Surrogate-model predictions

α-quartz SiO2 [P3221], one Li atom in an interstitial position as a nearest neighbour of F at an interstitial site | surrogate HSE06 (remark: shallow levels aren't counted) | ε(0/-2) − E_V: 7.61 eV
2H-WS2 [P63/mmc], 1NN complex of one Re atom in place of a host W atom with one Mg atom in place of a host W atom | estimated HSE06 (remark: shallow levels aren't counted) | ε(0/-1) referenced to the valence band edge: 0.19 eV
β-Ga2O3, single Ga interstitial paired with F substituting for O at nearest-neighbour distance | ML-estimated HSE06 (remark: shallow levels aren't counted) | transition level above valence band (+4/+2): 3.04 eV
wurtzite AlN, Ga on Al's site next to interstitial H | ML-estimated HSE06 (remark: shallow levels aren't counted) | thermodynamic +1/-1 level above the valence band: 3.28 eV
monoclinic HfO2 [P21/c], Cu_Hf-Cu_i pair | estimated HSE06 (remark: shallow levels aren't counted) | -1/-2 level, VBM-referenced: 3.39 eV
Ge-I, oxygen in place of one germanium atom beside aluminum at a germanium site | estimated HSE06 (remark: shallow levels aren't counted) | ε(+1/0) − E_V: 0.34 eV
bixbyite Y2O3, Mo on Y's site next to Na on Y's site | ML-predicted HSE06 (remark: shallow levels aren't counted) | transition level above valence band (+1/0): 2.36 eV
theta-Al2O3 [C2/m], interstitial Ni with the Al monovacancy as its nearest neighbour | ML-predicted HSE06 (remark: shallow levels aren't counted) | thermodynamic 0/-1 level above the valence band: 2.58 eV
zinc-blende CdTe, nearest-neighbor pair of an extra, interstitial lithium atom and a vacant tellurium site | ML-estimated HSE06 (remark: shallow levels aren't counted) | +3/+1 thermodynamic level (from VBM): 0.67 eV
InGaZnO4 [P2/m], 1NN complex of Ag substituting for Ga with Nb occupying one In site, an ordered alloy | estimated HSE06 (remark: shallow levels aren't counted) | thermodynamic +1/0 level above the valence band: 0.94 eV
bromellite (BeO), 1NN complex of the Ge_Be substitutional defect with the W-on-Be substitution | ML-estimated HSE06 (remark: shallow levels aren't counted) | transition level above valence band (+1/0): 5.7 eV
C [Fd-3m], substitutional B on the C sublattice paired with interstitial F | ML-estimated HSE06 (remark: shallow levels aren't counted) | transition level above valence band (-1/-2): 1.68 eV
2H-WSe2 [P63/mmc], one Ti atom in place of a host W atom directly beside S occupying one Se site | ML-estimated HSE06 (remark: shallow levels aren't counted) | thermodynamic charge transition level (0/-1) from the valence band: 0.19 eV
wurtzite ZnO, Cu on Zn's site next to Hf on Zn's site | estimated HSE06 (remark: shallow levels aren't counted) | energy of the +2/+1 transition above the valence band top: 1.87 eV
zinc blende GaAs [F-43m, #216], gallium-on-arsenic antisite next to the vanadium interstitial | ML-estimated HSE06 (remark: shallow levels aren't counted) | transition level above valence band (+1/0): 0.37 eV
Hf0.5Zr0.5O2 in hafnia's polar orthorhombic form, with Hf and Zr in alternate (001) planes, first-neighbour pair formed by one O atom in an interstitial position and a single Be atom replacing Hf | surrogate HSE06 (remark: shallow levels aren't counted) | transition level above valence band (0/-2): 1.81 eV
h-BN, complex of the C_B substitutional defect and one Sc atom in place of a host B atom at nearest-neighbour separation | estimated HSE06 (remark: shallow levels aren't counted) | +1/0 ionization level above the VBM: 3.65 eV
zinc-blende GaSb [F-43m], K on the Ga sublattice adjacent to one K atom in an interstitial position | surrogate HSE06 (remark: shallow levels aren't counted) | E(+1/-1) − E_VBM: 0.06 eV
litharge-type SnO, P on Sn's site next to Y on Sn's site | ML-HSE06 (remark: shallow levels aren't counted) | transition level for +2/0 relative to the VBM: 0.25 eV
Si2N2O [Cmc21], Al on Si's site next to Ti on Si's site | ML-estimated HSE06 (remark: shallow levels aren't counted) | (+1/0) level measured from the valence band maximum: 0.1 eV
hexagonal La2O3 [P-3m1], interstitial Ni next to interstitial vanadium (V, which isn't a vacancy) | estimated DFT-HSE06 (remark: shallow levels aren't counted) | transition level above valence band (+4/+3): 2.32 eV
ceria (CeO2) [Fm-3m], V_Ce-K_i complex | ML-estimated HSE06 (remark: shallow levels aren't counted) | position of the 0/-1 level above the VBM: 1.22 eV
CaF2 [Fm-3m], P in place of one F atom beside substitutional La on the Ca sublattice | ML-HSE06 (remark: shallow levels aren't counted) | transition level above valence band (+2/+1): 3.34 eV
4H-SiC, substitutional Mg on the Si sublattice next to a F_i interstitial | estimated HSE06 (remark: shallow levels aren't counted) | (+1/0) level measured from the valence band maximum: 0.52 eV